# A fitted model's guesses for possibly hypothetical materials

ML-DFT-HSE06 predicts that ZnThN2 [P63/mmc, #194] has a predicted band gap of 2.60 eV.
ML-DFT-HSE06 predicts that Cr on Te's site in Sr2CdGeTe3S [Cm] (remark: further charges may be stable) has a (1+/0) donor level above the valence band of 0.31 eV.
ML-DFT-r2SCAN predicts that an isolated Cr solute atom in zirconium [P63/mmc, #194] has an enthalpy of solution from the pure element of 0.77 eV.
ML-DFT-r2SCAN gives SrC2N4H2 [P63mc, #186] a heat of formation of -0.45 eV/atom.